ML-DFT-r2SCAN gives glassy Fe–Co–Y–B (30 at.% Fe, 13 at.% Co, 10 at.% Y and 47 at.% B) (remark: a learned potential made the glass; the modulus is about 15% above a fully relaxed glass's) an elastic modulus (E) of 184 GPa. ML-r2SCAN+rVV10 predicts that glassy Si–P–H (21 at.% Si, 57 at.% P and 22 at.% H, 1.862 g/cc) (remark: a learned potential made the glass) has an elastic modulus (E) of 39.5 GPa.